Approximate values: calculated results with some random noise added.

Entry for the Ge_Al–C_Al complex in sapphire (Al2O3): approximate r²SCAN metastable transition level ε(0/-) measured from the VBM = 4.67 eV.
Entry for Fd-3m HfW2(110) on C2/c Nb2O5(100) (remark: this method failed a lab check: a barrier's change between two metals on one substrate): approximate r2SCAN+rVV10 with HSE06 band edges p-type barrier height = 3.56 eV.
According to approximate r2SCAN+rVV10 with HSE06 band edges, the conduction-band offset (Bi2Se3O10 minus TiO2) for C2/c Bi2Se3O10(11-1) on P42/mnm TiO2(100) equals 2.02 eV.
We consider Zn solute in Ni at 700 K, for which the approximate r²SCAN ΔE_seg (deepest site) is -0.52 eV.
If approximate HSE06 is used for Li on Zn's site next to a vacancy of In in InGaZnO4 (P2/m, an ordered alloy) (remark: Li_Zn–v_In(0) can rearrange into a lower defect; the host may rearrange around Li_Zn–v_In(0); Li_Zn–v_In can rearrange into a lower defect; the host may rearrange around v_In(0)), the resulting binding energy (neutral defects, > 0 is attractive) is 0.29 eV.
For diffusion of the La_Ga-V_Ga complex in wurtzite GaN (triply negative), the E_m in the (0 0 1) plane expected from approximate HSE06 is 2.5 eV.
The approximate r²SCAN functional places the ΔE_seg (bulk Si → interface) for Ga incorporated on Ge or Si sites at the boundary between the Si0.75Ge0.25 layer and the underlying Si(110) (at a coverage of 1.19 × 10¹⁴ atoms cm⁻²) (remark: the alloy is an ordered stand-in) at -0.2 eV.
The predicted valence-band offset (LaAl0.25Sc0.75O3 minus PbSnO3) for the interface of LaAlxSc1−xO3 (x = 0.25) with PbSnO3, strained to PbSnO3 (001), using approximate dielectric-dependent hybrid with spin–orbit coupling, is about -0.66 eV.
Applied to As solute in Ti at 900 K, approximate r²SCAN gives the ΔE_seg (deepest site) as about -0.15 eV.
In this work, the binding energy (neutral defects, > 0 is attractive) for the C_i–C_i complex in 4H-CSi at the approximate HSE06 level is about 4.97 eV.
Property: conduction-band offset (Al0.1875Ga0.8125P minus Al0.625Ga0.375P); system: the interface of AlxGa1−xP (x = 0.625) with AlxGa1−xP (x = 0.1875), strained to Al0.1875Ga0.8125P (001); approximate HSE06 with spin–orbit coupling value: 0.41 eV.
Approximate r2SCAN+rVV10 with HSE06 band edges | WSe2 on BiTeI (remark: this method failed a lab check: barrier for holes) | valence-band offset (BiTeI minus WSe2) | about -1.26 eV
Within the approximate r²SCAN approximation, the E_rel (lowest found at r = 5.08 Å, q = +1, zero at the nearest pair) for the Se_S–Re_Mo complex in 2H-MoS2 (P63/mmc, #194) takes the value about 0.00 eV.
According to approximate HSE06, the relative energy when substituting for Ge in the first Ge atomic layer (main interface site = 0) for Te incorporated on Ge or Si sites at the boundary between the Ge layer and the underlying Si(110) (at a coverage of 1.59 × 10¹⁴ atoms cm⁻²) equals 0.08 eV.
